Estimates, from a fitted model

# ML-estimated C12 [GPa]; ML-estimated melting point T_m [K]; ML-estimated formation enthalpy per atom [eV/atom]; ML-estimated bulk modulus [GPa]
MoHg<sub>3</sub>CeO<sub>8</sub>: 56, 1128, -1.72, 67
NbSn11.28Al0.72: 41.5, 692, -0.09, 60
YbGa3: 31.5, 1070, -0.47, 70
Mo<sub>3</sub>P<sub>7</sub>: 100, 1812, -0.52, 206
Hf<sub>2</sub>As<sub>5</sub>: 64, 1652, -0.73, 116
Pt<sub>2</sub>CaK<sub>4</sub>Cl<sub>10</sub>: 10.3, 788, -1.74, 17.1
SmTeF: 47.2, 1708, -2.84, 70
Zr<sub>2</sub>Tb<sub>2</sub>O<sub>7</sub>: 106, 2527, -3.84, 170
Ti<sub>0.41</sub>V<sub>0.59</sub>: 109, 1686, -0.02, 131
AlS: 31.4, 1374, -1.22, 31.9
Ti<sub>0.7</sub>V<sub>0.3</sub>C<sub>0.95</sub>: 129, 2944, -0.85, 253
CdFe2Ge2O8: 99, 1440, -1.76, 129
CoS<sub>3</sub>: 29.4, 1137, -0.44, 92
P8Au: 30.0, 906, -0.06, 41.6
TlV<sub>3</sub> (Pm-3n, no. 223): 90, 1489, 0.06, 136
P<sub>2</sub>Se<sub>2</sub>O<sub>3</sub>: 9.0, 518, -1.23, 13.2